Estimates for ideal, clean interfaces

According to ML-predicted r2SCAN+rVV10, tetragonal Sr$_2$TiO$_4$(001) grown on tetragonal CuInS$_2$(110) has a separation work of 0.9 J/m².
At the ML-predicted r2SCAN+rVV10 level, orthorhombic Zr$_3$AlN(010) grown on cubic LaSb(100) shows a separation work of 2.08 J/m².